Estimated by a model fitted to DFT

tetragonal HfSiS(001) on a CaCu5-type YCo5(0001) substrate by surrogate r²SCAN+rVV10 => work of separation (WoS) 2.1 J m⁻²
orthorhombic W2C(101) on a cubic V3Sb(111) substrate by surrogate r²SCAN+rVV10 => work of separation (WoS) 5.4 J m⁻²
Fe(110) on top of fluorite-type CeO2(111) by surrogate r²SCAN+rVV10 (remark: this method failed a lab check: a work of adhesion's change between two substrates) => interfacial cleavage energy 2.2 J m⁻²
TiAl(101) on top of fluorite-type CdF2(110) by surrogate r²SCAN+rVV10 (remark: this method failed a lab check: a work of adhesion's change between two substrates) => interfacial cleavage energy 2.1 J m⁻²
monoclinic BaBiO3(001) on a hexagonal AlN(0001)B substrate by surrogate r²SCAN+rVV10 => work of separation (WoS) 2.4 J m⁻²
Ni(001) on top of C40-type TaSi2(10−11) by surrogate r²SCAN+rVV10 (remark: this method has passed no lab check, and failed one on pairs that react) => interfacial cleavage energy 4.7 J m⁻²
cubic LaH2(111) on a hexagonal AuSn(0001) substrate by surrogate r²SCAN+rVV10 => work of separation (WoS) 2.1 J m⁻²
cubic ThN(100) on a cubic PbS(100) substrate by surrogate r²SCAN+rVV10 (remark: this method failed a lab check: work of separation) => work of separation (WoS) 1.4 J m⁻²